Machine-learning estimates, not calculations

Crystal & Method & Remark & Result \\
\hline
Pm-3m YPt3(110) on Pm-3m LaMg(110) & ML-estimated r²SCAN+rVV10 & - & work of separation per unit area 4.68 J m-2 \\
cubic Ar(100) covered by orthorhombic CrB4(101) & ML-estimated r²SCAN+rVV10 & this method failed a lab check: work of separation & work of separation per unit area 0.26 J m-2 \\
interface between K(110) and FeB-structured HfSi(111) & ML-estimated r²SCAN+rVV10 & this method has passed no lab check, and failed one on pairs that react & interface separation energy 0.89 J m-2 \\
P4/mbm Mo3B2(110) on P4/mmm NbRu(101) & ML-estimated r²SCAN+rVV10 & - & work of separation per unit area 5.7 J m-2 \\
cubic Co(100) covered by hexagonal VP(10-10) & ML-estimated r²SCAN+rVV10 & - & work of separation per unit area 3.42 J m-2 \\
P43212 Cu2S(101) on I4mm BaSrTi2O6(110) [perovskite (100)] & ML-estimated r²SCAN+rVV10 & - & work of separation per unit area 0.67 J m-2 \\
tetragonal LaOF(100) covered by cubic Cs2SnCl6(110) & ML-estimated r²SCAN+rVV10 & - & work of separation per unit area 0.26 J m-2 \\
rhombohedral B6As(01-12) covered by rhombohedral RbSmO2(10-14) & ML-estimated r²SCAN+rVV10 & - & work of separation per unit area 1.15 J m-2 \\
P63/mmc Ti2GaC(0001) on P-31c Ti6O(0001) & ML-estimated r²SCAN+rVV10 & - & work of separation per unit area 4.64 J m-2 \\
rhombohedral CaCN2(01-12) covered by TaN(10-10) (P-62m) & ML-estimated r²SCAN+rVV10 & this method failed a lab check: work of separation & work of separation per unit area 1.99 J m-2 \\
P-3m1 TiSe2(0001) on Fm-3m Co2FeAl(111) & ML-estimated r²SCAN+rVV10 & - & work of separation per unit area 1.59 J m-2 \\
cubic Na(100) covered by tetragonal Fe2B(211) & ML-estimated r²SCAN+rVV10 & - & work of separation per unit area 1.3 J m-2 \\